Learned estimates of DFT results.

When crystalline PbTa on amorphous Al2O3 is calculated with ML-DFT-r2SCAN (remark: a learned potential made the glass), the W_sep (unrelaxed) is 0.74 J m⁻².

We ran ML-DFT-r2SCAN on a-Al2O3 with a Ca3Ba overlayer (remark: a learned potential made the glass) and found that its W_sep (unrelaxed) is 2.62 J m⁻².

We ran ML-DFT-r2SCAN on a-Al2O3 with a crystalline Ir3Zr overlayer (remark: a learned potential made the glass) and found that its W_sep (unrelaxed) is 2.78 J m⁻².

We ran ML-DFT-r2SCAN on a-HfO2 with an Al3Y overlayer (remark: a learned potential made the glass) and found that its W_sep (unrelaxed) is 2.20 J m⁻².